Ti2Pd2InSb [P1, No. 1], at T = 300 K by ML-r2SCAN meta-GGA -> v_median of heat-carrying phonons 2.49 km/s
CsNaBiAuSe4 [C2/m, No. 12], at T = 300 K by ML-r2SCAN meta-GGA -> v_median of heat-carrying phonons 1.28 km/s
K2ThGe2O6 [C2/m], at 300 K by ML-r2SCAN meta-GGA -> v_median of heat-carrying phonons 2.50 km/s
Sr3NF3 [Pm-3m, No. 221], at T = 300 K by ML-r2SCAN meta-GGA -> v_median of heat-carrying phonons 2.86 km/s
CaNi2(AsO4)2 [R-3, No. 148], at T = 300 K by ML-r2SCAN+U -> v_median of heat-carrying phonons 2.23 km/s
Ba8Ti3Nb4O24 [Pm, No. 6], at T = 300 K by ML-r2SCAN meta-GGA -> v_median of heat-carrying phonons 2.78 km/s
Ta2ReO6 [Cccm, No. 66], at T = 300 K by ML-r2SCAN+U -> v_median of heat-carrying phonons 2.96 km/s
CsNaSm2Hg2Se6 [P-1, No. 2], at T = 300 K by ML-r2SCAN+rVV10 -> v_median of heat-carrying phonons 1.34 km/s
Pb2MgO2Br2 [C2/m], at 300 K by ML-r2SCAN+rVV10 -> v_median of heat-carrying phonons 1.65 km/s
PbFe2(SO4)2F2 [P-1, No. 2], at T = 300 K by ML-r2SCAN+U -> v_median of heat-carrying phonons 1.93 km/s
Rb8In4Sb3P9 [P4/mmm, No. 123], at T = 300 K by ML-r2SCAN+rVV10 -> v_median of heat-carrying phonons 1.50 km/s
Ag2Al2Se3S [C2, No. 5], at T = 300 K by ML-r2SCAN+rVV10 -> v_median of heat-carrying phonons 1.40 km/s
ZnTlS2 [Pna2_1, No. 33], at T = 300 K by ML-r2SCAN meta-GGA -> v_median of heat-carrying phonons 1.42 km/s
AlScTe2S [R3m, No. 160], at T = 300 K by ML-r2SCAN+rVV10 -> v_median of heat-carrying phonons 2.01 km/s
MgMnTeO6 [P312, No. 149], at T = 300 K by ML-r2SCAN+U -> v_median of heat-carrying phonons 3.70 km/s
MgZr2V2S8 [Imm2], at 300 K by ML-r2SCAN meta-GGA -> v_median of heat-carrying phonons 2.75 km/s